Surrogate-model predictions

At the ML-estimated HSE06 level, interstitial Mn immediately neighbouring N occupying one O site in orthorhombic Si2N2O shows a complex binding energy, N_O(0) + Mn_i(+2) → N_O–Mn_i(+2) of 2.01 eV.
At the surrogate HSE06 level, the Na_i defect immediately neighbouring a single Cu interstitial in alpha-GaN (remark: shallow levels aren't counted) shows a transition level for +3/+2 relative to the VBM of 0.07 eV.
According to estimated HSE06, Cu on Si's site next to interstitial Cu in α-quartz SiO2 (remark: shallow levels aren't counted) has a transition level above valence band (+1/0) of 1.91 eV.
At the estimated HSE06 level, P substituting for Mo and one W atom in place of a host Mo atom side by side in 2H-MoS2 shows a fixed-charge binding energy (q = -1) of -0.09 eV.
At the surrogate HSE06 level, a complex of Fe substituting for Ga and Ta at a site normally held by Ga at nearest-neighbour separation in β-Ga2O3 shows a binding energy in the neutral charge state of 0.72 eV.
At the estimated r2SCAN level, interstitial vanadium diffusion in fluorite-type CaF2 in Fm-3m, no. 225 (5+ charge state) shows a migration barrier of 2.82 eV.
According to estimated HSE06, substitutional K on the Hf site directly beside the Si-on-Hf substitution in monoclinic HfO2 has a binding energy (positive if they attract) (K_Hf(-1) + Si_Hf(0) → K_Hf–Si_Hf(-1)) of 1.98 eV.
At the ML-estimated HSE06 level, a single H interstitial with Ga on the Al sublattice as its nearest neighbour in wurtzite AlN (remark: shallow levels aren't counted) shows a +1/-1 level relative to the VBM of 3.28 eV.
According to estimated HSE06, an interstitial Be atom and substitutional Sn on the Zr site side by side in monoclinic ZrO2 has a binding energy (Fermi level at the host's own trapped hole's level) of 0.12 eV.
At the surrogate HSE06 level, a nearest-neighbor pair of a Be_i interstitial and Be replacing a C atom in diamond (C) shows a binding energy of the 0 complex of 3.51 eV.
According to ML-predicted HSE06, Ba on Be's site next to a vacancy of O in wurtzite BeO in P63mc has a binding energy, neutral complex from neutral partners of 2.89 eV.
According to ML-HSE06, the N-on-O substitution in the first coordination shell of La occupying one Ga site in InGaZnO4 in P2/m (an ordered alloy) (remark: shallow levels aren't counted) has a +2/0 ionization level above the VBM of 1.23 eV.
At the ML-estimated HSE06 level, the Al_Zr-Hf_O pair in HfZrO4 in Pc (an ordered alloy) (remark: shallow levels aren't counted) shows a ε(-1/-2) measured down from the conduction band edge of 0.54 eV.
According to ML-predicted r2SCAN, the -2 state of Sn interstitial in ZnTe (zinc-blende) has a diffusion barrier of 0.97 eV.
According to ML-HSE06, the nearest-neighbour configuration of a single Mo atom replacing Al and the Zr_Al substitutional defect in zinc-blende AlAs has a binding energy with pair and constituents neutral of 0.65 eV.
According to surrogate HSE06, the nearest-neighbour pair of substitutional Pd on the Si site and Pd at a site normally held by Si in silicon has a binding energy of the complex formed via Pd_Si(-1) + Pd_Si(0) → Pd_Si–Pd_Si(-1) of 1.25 eV.
According to estimated HSE06, the Br_O-Ti_Hf complex in HfSiO4 in I41/amd has an association energy for Br_O(+1) + Ti_Hf(0) → Br_O–Ti_Hf(+1) of 0.57 eV.
At the ML-predicted HSE06 level, the F_P-Ta_In pair in zinc-blende InP shows a binding energy with the Fermi level at the conduction band's bottom of 0.88 eV.
According to ML-estimated HSE06, In in place of one Ti atom next to Te replacing an O atom in rutile TiO2 has a binding energy (positive if they attract) (In_Ti(-1) + Te_O(+4) → In_Ti–Te_O(+3)) of 0.49 eV.
According to ML-HSE06, P replacing a Ge atom next to interstitial Mn in diamond-cubic Ge in Fd-3m has a binding energy (positive if they attract) (P_Ge(+1) + Mn_i(+1) → P_Ge–Mn_i(+2)) of -0.15 eV.
According to ML-estimated r2SCAN, Pd_i carrying total charge 0 in CdTe (zinc-blende) has a kinetic barrier to long-range diffusion of 0.41 eV.
At the surrogate HSE06 level, the nearest-neighbour pair of Se substituting for O and an empty Zn lattice site in wurtzite ZnO in P63mc (remark: shallow levels aren't counted) shows a E_C − ε(0/-1) of 0.74 eV.
According to ML-estimated HSE06, a complex of a chlorine atom occupying a carbon site and fluorine substituting for carbon in 4H-SiC in P63mc (remark: shallow levels aren't counted) has an energy of the 0/-1 transition above the valence band top of 2.91 eV.
At the ML-estimated HSE06 level, the B_Al-C_Al complex in alpha-Al2O3 in R-3c shows an equilibrium binding energy at mid-gap of 0.98 eV.
According to estimated HSE06, interstitial F next to interstitial vanadium (V, which isn't a vacancy) in α-quartz GeO2 in P3121 has an E_bind for neutral pair from neutral constituents (> 0 is attractive) of 4.24 eV.
According to surrogate HSE06, a nearest-neighbor pair of an extra, interstitial Fe atom and a Cr_i interstitial in cubic GaP has a binding energy (positive if they attract) (Cr_i(+1) + Fe_i(0) → Cr_i–Fe_i(+1)) of 0.46 eV.
At the ML-predicted r2SCAN level, Fe on the Ga site paired with a Ga vacancy in the +2 charge state in GaAs in F-43m (zinc-blende) shows a migration energy of 2.35 eV.
At the estimated HSE06 level, a complex of beryllium in place of one titanium atom and sodium at a strontium site in tetragonal SrTiO3 (remark: shallow levels aren't counted) shows a ε(-1/-3) − E_V of 0.98 eV.
According to ML-HSE06, a C atom occupying an O site paired with N in place of one O atom in MgO in Fm-3m has a binding energy (Fermi level at mid-gap) of 1 eV.
At the ML-estimated HSE06 level, the nearest-neighbour configuration of the Si-on-W substitution and W at a site normally held by Se in bulk 2H-WSe2 (remark: shallow levels aren't counted) shows a ε(-1/-2) above the valence band maximum of 0.76 eV.
At the ML-HSE06 level, Be in place of one Sn atom next to F on the O site in α-SnO in P4/nmm shows an energy gain upon Be_Sn(0) + F_O(+1) → Be_Sn–F_O(+1) of 0.3 eV.
According to surrogate HSE06, substitutional Ti on the Cu sublattice beside Na at a Cu site in Cu2O in Pn-3m has a complex binding energy for total charge 0 of 0.17 eV.